ML estimates for real and hypothetical materials (not calculations):

When V_{Al} in Ca₄AlCdGaO₁₂ in P2₁ is calculated with ML-DD-RSH-CAM (remark: further charges may be stable), the trap level Et − Ev (+/0) is 1.98 eV.